Estimates, from a fitted model

# ML-estimated heat of formation [eV atom⁻¹]
PuPb5Au: -0.26
ThSiSe4: -1.3
UPdO5: -2.1
Th6Zn7: -0.29
UAm2O6: -3.6
Np3S4: -1.9
Pu3Ge: -0.56
K2Na4U2PbO10: -2.5
HfUO5: -3.5
Na2Y2U3Te3O16: -2.7
Gd3MnU12: -0.01
Fe2UO6: -2.4
ThPd5: -0.62
Rb5UF11: -3.3
U0.8Ti2.2O6: -3.4
Ac4P6O21: -3.2
ThGe2O6: -2.7
ThTe2: -1.4
Th0.25Zr0.75O2: -3.9
Dy3Sc2Pa3I2O14: -3.6
UCd (Pm-3m, #221): 0.01
Th9P13Fe: -1.5
K2LaPaO5: -3.2
PaI5 (C2/c, #15): -1.0